Predictions of a model fitted to DFT for materials that may not exist:

Compound, Space group, System, Method, Remark, Result
(001) CuHfSiP surface, "P4/nmm, tetragonal", -, ML-r2SCAN, -, electron work function 5.0 eV
LaRh2GeBi, P321, -, ML-r2SCAN, -, estimated energy band gap 0.0 eV
(11-20) TiCuS2 surface, "R3m, rhombohedral", -, ML-r2SCAN, -, electron work function 4.7 eV
CdHgMg2Se4, "I-42m, tetragonal", "Mg-site vacancy (V(Mg)), growth conditions giving the lowest defect formation energy", ML-r²SCAN+rVV10 with HSE06 band edges, further charges may be stable, ΔHf (EF = E_VBM + Eg/2) 1.8 eV
AgRbC2, "P4/mmm, tetragonal", -, ML-HSE06 with spin-orbit coupling, -, estimated energy band gap 3.4 eV
In3CuCs2, "Cm, monoclinic", -, ML-r²SCAN+rVV10, -, compression modulus 19 GPa
ScPd on diamond(110), -, -, ML-r²SCAN with HSE06 band edges, this method failed a lab check, electron Schottky barrier 4.4 eV
AgDySeS, "R-3m, rhombohedral", -, ML-r2SCAN, -, conduction-band effective mass 0.3 m_0
a-C0.62H0.21Si0.17 (mass density 2.037 g cm⁻³), -, -, ML-r2SCAN, a learned potential made the glass, total dielectric constant (electronic + ionic) 10
amorphous Si41N33H20C6 at 2.020 g/cm³, -, -, ML-r²SCAN+rVV10, a learned potential made the glass, formation energy relative to the pure elements -0.5 eV per atom
(010) MnTi2O4·2H2O surface, "C2/c, monoclinic", from the bulk band edges, ML-HSE06, -, E_vac − E_VBM 5.5 eV
Ia-3 Y2O3(110) on P-3m1 HfS2(0001), -, -, ML-r²SCAN+rVV10, this method failed a lab check, ideal work of separation 0.4 J/m²
RhAs2, P21/c, In on As's site, ML-DD-RSH-CAM, further charges may be stable, acceptor level (0/−) above Ev 0.1 eV
fcc Al(100) contact to cubic SrTiO3(110), -, -, ML-r²SCAN+rVV10 with HSE06 band edges, this method failed a lab check, electron Schottky barrier 0.1 eV
Sc4C3, "R-3m, rhombohedral", -, ML-r2SCAN, -, "κL (avg., isotopically pure, 300 K, r2SCAN-BTE) 14 W m-1 K-1"
KNaLaNbO5, P4/nmm, Sc on La's site, ML-HSE06, further charges may be stable, donor level (+/0) above Ev 1.0 eV
CuAgCaCl4, "P21, monoclinic", -, ML-r2SCAN, -, estimated energy band gap 2.2 eV
La2Te4SeFe, "Amm2, orthorhombic", -, ML-r²SCAN+rVV10, -, compression modulus 55 GPa
V9Te8, "Fm-3m, cubic", -, ML-r²SCAN+rVV10, -, average linear thermal expansion coefficient at 300 K 13 ppm/°C
tetragonal Sn(110)/fcc Al(111) interface, -, -, ML-r²SCAN+rVV10, this method failed a lab check, ideal work of separation 1.3 J/m²
K4VCo2P7W, Cmm2, -, ML-HSE06, -, estimated energy band gap 0.3 eV
a-Zr0.73Ti0.27OxNy (N/(N+O) = 0.59), -, -, ML-r2SCAN, a learned potential made the glass, total dielectric constant (electronic + ionic) 32
ZrLa2O5, "Pnma, orthorhombic", La self-interstitial (La(i)), ML-DD-RSH-CAM, further charges may be stable, donor level (+/0) above Ev 5.8 eV
RuZr3Sr2O7, "P4mm, tetragonal", -, ML-r2SCAN, -, shear modulus of elasticity 81 GPa